Estimated by a model fitted to DFT

tetragonal tungsten monoboride (112)/cubic aluminum(100) junction by ML-r²SCAN+rVV10 -> work of separation 3.07 J/m²